Values estimated by a neural network for materials that may not exist (not first-principles results):

[ML-r²SCAN] Sc₂OsAl (P4/mmm): ΔEf = -0.55 eV per atom
[ML-r2SCAN+rVV10] BaSrHfNbO6 (P-43m): ΔEf = -3.41 eV per atom